Formula & Symmetry & Functional & Mean interband ε2 from 800 to 2500 nm \\
\hline
CuPd5In2 & I4/mmm & ML-r2SCAN & 34.5 \\
Ba$_2$RhZrO$_6$ & Fm-3m & ML-r2SCAN & 0.1 \\
YHfPt$_2$Ga$_2$ & P-3m1 & ML-r2SCAN & 21.8 \\
La$_2$SnN & C2/m & ML-r2SCAN+rVV10 & 18.8 \\
Sr3Pd2Sn3 & Cmcm & ML-r2SCAN & 22.4 \\
Pt$_2$Ag$_4$Au$_5$ & C2/m & ML-r2SCAN & 34.0 \\
Nb$_4$Ga$_3$Ni$_4$Ir$_3$ & Cmc2$_1$ & ML-r2SCAN & 39.3 \\
CaPd$_2$Al$_3$ & P6/mmm & ML-r2SCAN & 42.1 \\
YTa$_4$Si$_5$ & I4/mmm & ML-r2SCAN & 37.5 \\
Dy2Co2In & Cmmm & ML-r2SCAN & 29.4 \\
VCoNiRh & Pmmm & ML-r2SCAN & 50.7 \\
Ti$_2$AuC MAX phase & - & ML-r2SCAN & 39.0 \\
Rh2Ir5Pd5 & Pmmm & ML-r2SCAN & 93.2 \\
CsV12Ru15W3 & P4/mmm & ML-r2SCAN & 46.3 \\
SrMg$_2$In$_8$ & C2/m & ML-r2SCAN & 79.2 \\
Y6SiAs2Se3 & C2/m & ML-r2SCAN & 1.0 \\
Sr$_2$AgAu$_3$Zn$_4$ & P-4m2 & ML-r2SCAN & 40.6 \\
GeZn3 & I4/mmm & ML-r2SCAN & 46.3 \\
Nb$_3$V$_8$Zr & P3m1 & ML-r2SCAN & 55.0 \\
La$_2$SrGe$_6$ & Fm-3m & ML-r2SCAN & 39.2 \\
Y$_3$Te$_2$Se & C2/m & ML-r2SCAN & 25.4 \\
Nb$_3$Ni$_4$Ru$_2$ & C2/m & ML-r2SCAN & 53.4 \\
Fe$_8$Co$_2$Cu & C2/m & ML-r2SCAN & 32.4 \\
La$_3$Ga$_8$Ni$_3$PdRu & P-1 & ML-r2SCAN & 39.8 \\